Neural-network predictions (not calculations).

| crystal | symmetry | system | functional | remark | result |
|---|---|---|---|---|---|
| amorphous Al36Se44Te20 | - | - | ML-r2SCAN+rVV10 | a learned potential made the glass | energy of formation -0.66 eV/atom |
| Fr2O(210) slab | Pnma | from the bulk band edges | ML-DFT-r2SCAN | - | E_vac − E_VBM 2.21 eV |
| amorphous silicon lanthanum calcium oxynitride (Si0.58La0.32Ca0.1O0.614N0.751) | - | - | ML-r2SCAN+rVV10 | a learned potential made the glass | mass density 4.31 g/cc |
| VNi8Zn7O16 | I-4m2 | - | ML-r2SCAN+U | - | formation energy from the elements -1.47 eV/atom |
| MoCuO4(121) slab | P2/c | from the bulk band edges | ML-DFT-HSE06 | - | E_vac − E_VBM 8.48 eV |
| Ag3GaSnO5 | I4mm | (001) surface | ML-RPBE | - | N adsorption energy (RPBE) 2.57 eV |
| Mg3SrBaF10 | P21/c | - | ML-DFT-r2SCAN | - | valence-band hole effective mass 18.2 m_0 |
| GaTaHfBa3F18 | I-4 | - | ML-r2SCAN+rVV10 | - | bulk modulus B_0 55 GPa |
| La12Co7Sn3IrPd4 | Cm | - | ML-r2SCAN, quasi-harmonic to first order | - | r2SCAN-calculated average linear thermal expansivity at T = 300 K 11.1 ×10⁻⁶ K⁻¹ |
| Mg2GeO4 | Fd-3m | Al on Ge's site, in the growth that favours it most | ML-r2SCAN with HSE06 band edges | further charges may be stable | formation energy with the Fermi level at midgap 0.70 eV |
| BaCu2O2 | I41/amd | (100) surface, from the bulk band edges | ML-DFT-r2SCAN | - | E_vac − E_VBM 3.38 eV |
| Mo3P on ZnO(000-1) | - | - | ML-r2SCAN with HSE06 band edges | this method failed a lab check | n-type Schottky barrier 0.02 eV |
| amorphous Ga29Ge19Sb24Te28 | - | - | ML-r2SCAN+rVV10 | a learned potential made the glass | elastic modulus (E) 43.7 GPa |
| PdAsGe(111) slab | P-4m2 | - | an ML model of the study of adsorption in HSE06+D4 (starting from r2SCAN's structures) | - | energy of adsorption of OH from the D4-corrected HSE06 hybrid functional -0.21 eV |
| Ca3Se2S | Cc | N on S's site | ML-DFT-HSE06 | further charges may be stable | acceptor ionization energy (0/-1) 1.51 eV |
| BaCO3(11-20) slab | P321 | from the bulk band edges | ML-DFT-HSE06 | - | E_vac − E_VBM 6.30 eV |
| MgIn/InGaP2 (110) contact | - | - | ML-DFT-r2SCAN | - | interface energy per unit area 0.23 J/m² |
| Mg2Si5Os2Pt14 | I4/mmm | - | ML-r2SCAN+rVV10 | - | bulk modulus B_0 235 GPa |
| Pnma PtSi(011) on I4/mmm Ba2ZrO4(110) | - | - | ML-r2SCAN+rVV10 | this method failed a lab check | W_sep 1.67 J/m² |
| interface between Al3Sc (111) and Zr-terminated orthorhombic perovskite-type CaZrO3 (010) | - | - | ML-r2SCAN+rVV10 | this method failed a lab check | W_sep 1.32 J/m² |
| In2CdGeAs4 | I-42m | Li_{Cd} defect | ML-r2SCAN+rVV10 with HSE06 band edges | further charges may be stable | acceptor ionization energy (0/-1) 0.01 eV |
| In0.0625Al0.4375Ga0.5N/AlN heterojunction on a (10−10) GaN substrate | - | - | ML-HSE06 + SOC | this method failed a lab check | conduction band offset ΔE_c (positive if lower in In0.0625Al0.4375Ga0.5N) 0.95 eV |
| C16H10ClN3O2Hg | P21/m | - | ML-r2SCAN+rVV10 | without LO-TO splitting | highest Γ-point phonon frequency 3283 cm⁻¹ |
| amorphous silicon boron oxynitride (Si0.59B0.41O0.718N0.718) | - | - | ML-r2SCAN+rVV10 | a learned potential made the glass | energy of formation -1.80 eV/atom |
| Cu4Pd5Mn | P4/mmm | - | ML-DFT-PBEsol | - | ρ(300 K) 5.6 micro-ohm cm |
| AlMg2Gd2(001) slab | Pmmn | - | ML-DFT-r2SCAN | - | E_vac − E_F 3.22 eV |
| Rh3Zn3Ge4 | Im-3m | (110) surface | ML-DFT-r2SCAN | - | E_vac − E_F 4.34 eV |
| Rh6Nb3Zr(10-3) slab | P21/m | - | ML-DFT-r2SCAN | - | E_vac − E_F 4.51 eV |
| Cu3Bi3As6Pt16O8 | P21/m | - | ML-DFT-r2SCAN | - | shear modulus G 40.0 GPa |
| interface between Pt (001) and rock salt-type NaCl (001) | - | - | ML-r2SCAN+rVV10 with HSE06 band edges | - | n-type Schottky barrier 3.37 eV |
| Fe0.38K0.25Co0.23Si0.14 metallic glass | - | - | ML-DFT-r2SCAN | a learned potential made the glass | mass density 4.56 g/cc |
| interface between Tl (0001) and zircon-type ZrSiO4 (101) | - | - | ML-r2SCAN+rVV10 | this method failed a lab check | W_sep 0.70 J/m² |